Machine-learning estimates, not calculations

Calculations on tetragonal W$_5$Si$_3$(110) grown on fcc Ni(110) with ML-predicted r2SCAN+rVV10 yield a work of separation of 5.26 J/m². With ML-predicted r2SCAN+rVV10, we obtain for cubic NbC(100) grown on tetragonal Zr$_3$Te(100) a work of separation of 2.46 J/m². Calculations on the La(001)/Sr$_2$TiO$_4$(001) interface with ML-predicted r2SCAN+rVV10 (remark: this method failed a lab check: a work of adhesion's change between two substrates) yield a work of separation of 1.17 J/m². With ML-predicted r2SCAN+rVV10, we obtain for orthorhombic IrSi(101) grown on hexagonal TaS$_2$(0001) a work of separation of 1.23 J/m². Calculations on the Pb(001)/ε-TaN-structured TaN(11−20) interface with ML-predicted r2SCAN+rVV10 (remark: this method has passed no lab check, and failed one on pairs that react) yield a work of separation of 0.77 J/m². Calculations on hexagonal Sr(0001) grown on orthorhombic RuGa$_2$(010) with ML-predicted r2SCAN+rVV10 (remark: this method failed a lab check: work of separation) yield a work of separation of 2.23 J/m². Calculations on orthorhombic ScAlN$_2$(010) [wurtzite (10-10)] grown on orthorhombic BaPbO$_3$(121) with ML-predicted r2SCAN+rVV10 yield a work of separation of 2.15 J/m². With ML-predicted r2SCAN+rVV10, we obtain for Pm-3m TmMg(100) on Cmcm TiSi2(010) a work of separation of 3.27 J/m². With ML-predicted r2SCAN+rVV10, we obtain for I4/mcm Ir3Si(001) on Fm-3m ScS(100) a work of separation of 3.16 J/m². With ML-predicted r2SCAN+rVV10, we obtain for rhombohedral IrF$_3$(10-14) grown on cubic KZnF$_3$(110) a work of separation of 1.8 J/m². With ML-predicted r2SCAN+rVV10, we obtain for cubic ScPd$_3$(100) grown on tetragonal ScPO$_4$(110) (remark: this method failed a lab check: work of separation) a work of separation of 1.22 J/m². Calculations on tetragonal Ir$_3$Si(101) grown on cubic TiIr$_3$(111) with ML-predicted r2SCAN+rVV10 yield a work of separation of 5.64 J/m². With ML-predicted r2SCAN+rVV10, we obtain for I4/mmm TiGa3(101) on P63/mmc Mo2GaC(0001) a work of separation of 4.16 J/m². With ML-predicted r2SCAN+rVV10, we obtain for Pnma PtSi(101) on Fm-3m Ag(111) a work of separation of 2.14 J/m². Calculations on cubic YH$_2$(111) grown on SiC(100) [F-43m] with ML-predicted r2SCAN+rVV10 (remark: this method failed a lab check: work of separation) yield a work of separation of 3.93 J/m². Calculations on rhombohedral Ni$_3$C(10-14) grown on hexagonal AuSn(10-11) with ML-predicted r2SCAN+rVV10 yield a work of separation of 3.25 J/m². With ML-predicted r2SCAN+rVV10, we obtain for P6222 TaGe2(0001) on Fm-3m CeO2(111) (remark: this method failed a lab check: work of separation) a work of separation of 1.86 J/m². With ML-predicted r2SCAN+rVV10, we obtain for Fddd TiSi2(001) on Fdd2 PtF4(010) (remark: this method failed a lab check: work of separation) a work of separation of 4.15 J/m². Calculations on body-centered tetragonal In(110) grown on trigonal Er$_2$O$_2$Se(01-11) with ML-predicted r2SCAN+rVV10 (remark: this method failed a lab check: work of separation) yield a work of separation of 0.64 J/m². Calculations on Pm-3m TbMg(100) on P6/mmm ScB2(11-20) with ML-predicted r2SCAN+rVV10 yield a work of separation of 3.08 J/m². Calculations on hexagonal Pr(0001) grown on 413 MAX phase AlTi$_4$N$_3$(0001) with ML-predicted r2SCAN+rVV10 yield a work of separation of 2.8 J/m². With ML-predicted r2SCAN+rVV10, we obtain for L12 VIr$_3$(100) grown on cubic ZrRu(111) a work of separation of 5.37 J/m². Calculations on cubic NbO(100) grown on hexagonal VB$_2$(10-12) with ML-predicted r2SCAN+rVV10 yield a work of separation of 5.29 J/m². With ML-predicted r2SCAN+rVV10, we obtain for scheelite-type SrZnF$_4$(001) grown on wolframite NiWO$_4$(120) a work of separation of 1.05 J/m². Calculations on hexagonal ZrNi$_3$(10-11) grown on trigonal TiSe$_2$(0001) with ML-predicted r2SCAN+rVV10 yield a work of separation of 2.01 J/m². Calculations on monoclinic TaSb$_2$(001) grown on tetragonal Zr$_3$GeO$_8$(001) with ML-predicted r2SCAN+rVV10 (remark: this method failed a lab check: work of separation) yield a work of separation of 1.89 J/m². Calculations on hexagonal MnSb(10-10) grown on tetragonal Zr$_3$Te(110) with ML-predicted r2SCAN+rVV10 yield a work of separation of 2.87 J/m². With ML-predicted r2SCAN+rVV10, we obtain for Fd-3m YNi2(110) on Cmc21 K2S3(100) (remark: this method failed a lab check: work of separation) a work of separation of 2.84 J/m². Calculations on α-Ge$_3$N$_4$(10-10) grown on orthorhombic Rh$_2$S$_3$(001) with ML-predicted r2SCAN+rVV10 yield a work of separation of 1.92 J/m². With ML-predicted r2SCAN+rVV10, we obtain for rhombohedral Pt$_2$Te$_3$(0001) grown on tetragonal W$_5$Si$_3$(100) a work of separation of 1.2 J/m². Calculations on hexagonal Ti(10-11) grown on cubic YbHg(110) with ML-predicted r2SCAN+rVV10 yield a work of separation of 2.6 J/m². With ML-predicted r2SCAN+rVV10, we obtain for fcc Ac(110) grown on half-Heusler LiAlSi(110) (remark: this method failed a lab check: work of separation) a work of separation of 1.99 J/m².